| formula | theory | remark | work of interfacial separation per unit area [J/m2] |
|---|---|---|---|
| Al(001) bonded to fluorite-structured BaF2(111) | ML-r2SCAN+rVV10 | this method failed a lab check | 0.5 |
| Fe(110) bonded to MnP-structured IrSi(011) | ML-r2SCAN+rVV10 | this method failed a lab check | 4.0 |
| Mg(0001) bonded to TaN(11−20) (ε-TaN type) | ML-r2SCAN+rVV10 | this method failed a lab check | 1.7 |
| Ni(001) bonded to X2 oxyorthosilicate-structured Y2SiO5(001) | ML-r2SCAN+rVV10 | this method failed a lab check | 1.3 |